Properties predicted by machine learning for materials that may not exist (not first-principles results):

## triclinic CaAs2O6 (P-1)
ML-r2SCAN results
energy of cohesion: 4.66 eV per atom

## orthorhombic intermetallic Mg8Co2Ag (Imm2)
ML-r2SCAN results
energy of cohesion: 2.28 eV per atom

## orthorhombic intermetallic SnNbPdTi (Pmmm)
ML-r2SCAN results
energy of cohesion: 5.00 eV per atom

## La3Rh2Ge4 (C2/m)
ML-r2SCAN results
energy of cohesion: 5.22 eV per atom

## rhombohedral Zn3In3GaAs4S3 (R3)
ML-r2SCAN+rVV10 results
energy of cohesion: 3.25 eV per atom

## tetragonal intermetallic HfMn2Ru (P4/mmm)
ML-r2SCAN results
energy of cohesion: 5.11 eV per atom

## Ca2Rh2O3 (P-1)
ML-r2SCAN+rVV10 results
energy of cohesion: 5.49 eV per atom

## tetragonal YbNb3O8 (ytterbium niobium oxide) (P-4m2)
ML-r2SCAN results
energy of cohesion: 6.72 eV per atom

## orthorhombic ZnInAlF6 (zinc indium aluminum fluoride) (Imma)
ML-r2SCAN results
energy of cohesion: 4.37 eV per atom

## monoclinic C6H15Br3O7 (P2_1)
ML-r2SCAN+rVV10 results
energy of cohesion: 3.93 eV per atom

## tetragonal Hf2Pd2Ge (hafnium palladium germanide) (P4/mbm)
ML-r2SCAN results
energy of cohesion: 5.55 eV per atom

## orthorhombic Co5Ge2 (cobalt germanide) (Cccm)
ML-r2SCAN results
energy of cohesion: 4.49 eV per atom

## tetragonal intermetallic Y2W7 (I4/mmm)
ML-r2SCAN results
energy of cohesion: 7.04 eV per atom

## triclinic intermetallic ScZn16Ni3Pt (P1)
ML-r2SCAN results
energy of cohesion: 2.42 eV per atom

## Heusler TmPd2In
ML-r2SCAN results
energy of cohesion: 4.62 eV per atom

## VNi3 (P4132)
ML-r2SCAN results
energy of cohesion: 4.83 eV per atom

## tetragonal MgNi2H3 (magnesium nickel hydride) (I4/mmm)
ML-r2SCAN results
energy of cohesion: 3.13 eV per atom

## PuPt2Si2 (P4/nmm)
ML-r2SCAN results
energy of cohesion: 5.90 eV per atom

## orthorhombic CaMoO4 (calcium molybdenum oxide) (Cmcm)
ML-r2SCAN+rVV10 results
energy of cohesion: 6.00 eV per atom

## monoclinic Cs2BiHCl6 (Cm)
ML-r2SCAN+rVV10 results
energy of cohesion: 3.02 eV per atom

## tetragonal Al7Ag4Bi7S9Cl16F12 (I-4)
ML-r2SCAN+rVV10 results
energy of cohesion: 3.91 eV per atom

## orthorhombic RhCaS (rhodium calcium sulfide) (Pbca)
ML-r2SCAN results
energy of cohesion: 4.76 eV per atom

## trigonal intermetallic Rh2Co (P-3m1)
ML-r2SCAN results
energy of cohesion: 5.18 eV per atom

## trigonal GdS2 (gadolinium sulfide) (P-3m1)
ML-r2SCAN+rVV10 results
energy of cohesion: 5.27 eV per atom